Estimates, from a fitted model

Take the ML-estimated electron effective mass of Zn0.95Cd0.05O to be 0.250 m₀.